Q: What does ML-r²SCAN give for a neutral Ta vacancy in NaGdTaNbO7 (P3m1) (Ta-rich)?
A: The E<sub>form</sub> is 15.49 eV.

Q: What does ML-r2SCAN+rVV10 give for sodium(100) on an YPd<sub>3</sub>(100) substrate (remark: this method failed a lab check)?
A: The work of separation is 1.72 J m⁻².

Task: estimate the ML-r2SCAN+rVV10 result for Immm CsO(010) on P63/mmc BN(0001) (remark: this method failed a lab check).
Answer: work of separation 0.28 J m⁻²

Task: estimate the ML-r²SCAN result for the (1 3 1) surface plane of molybdenum pentoxide (#65).
Answer: workfunction 5.12 eV

Task: estimate the ML-r²SCAN result for the (1 0 0) surface plane of BaNd<sub>2</sub>O<sub>4</sub> (#62) (from the bulk band edges) (remark: 4f levels left out).
Answer: ionization potential 3.49 eV

Task: estimate the ML-r2SCAN+rVV10 result for Y<sub>2</sub>Co<sub>2</sub>Se<sub>5</sub> (#15).
Answer: bulk modulus 56 GPa

Task: estimate the ML-HSE result for NaInSeS (#160).
Answer: estimated band gap E<sub>g</sub> 2.16 eV

Q: What does ML-HSE give for calcium diselenite (#15)?
A: The electronic part of the relative permittivity (ε<sub>el</sub>) is 3.04.

Q: What does ML-r²SCAN give for Tl<sub>2</sub>Pd<sub>3</sub>(Si<sub>2</sub>O<sub>7</sub>)<sub>2</sub> (#74)?
A: The CBM effective mass is 1.24 m_e.

Task: estimate the ML-r²SCAN result for MgV2Pd8 (C2/m).
Answer: ω<sub>p</sub> 2.32 eV

Task: estimate the ML model of the study of adsorption in HSE06 (starting from r2SCAN+rVV10's structures) result for the (1 0 0) surface plane of Cu<sub>2</sub>ZrS<sub>3</sub> (#11).
Answer: E<sub>ad</sub> of O using HSE06 2.02 eV

Task: estimate the ML-r²SCAN result for ZrNiCu (P-42m).
Answer: ω<sub>p</sub> 4.19 eV

Task: estimate the ML-r2SCAN+rVV10 result for monolayer SnO on TiC(100).
Answer: unrelaxed separation energy per unit area 0.77 J m⁻²

Q: What does ML-r2SCAN+rVV10 with HSE06 band edges give for P6/mmm SrPd5(0001) on F-43m AlP(110) (remark: this method failed a lab check)?
A: The Schottky barrier Φ<sub>n</sub> is 0.85 eV.

Task: estimate the ML-r2SCAN with HSE06's shift result for amorphous Ge32Sb10Se58 (remark: a learned potential made the glass; this method failed a lab check).
Answer: estimated Tauc gap 1.28 eV

Q: What does ML-GGA-PBEsol give for Fe<sub>2</sub>MnIn (#107)?
A: The intrinsic resistivity at 300 K is 38.9 micro-ohm cm.